Neural-network predictions for possibly hypothetical materials (not simulated directly):

Crystal  Functional  Remark  Work of separation [J m-2]
Ag (111) [Fm-3m] with a PbSe (110) [Fm-3m] overlayer  ML-r²SCAN+rVV10  this method failed a lab check  1.05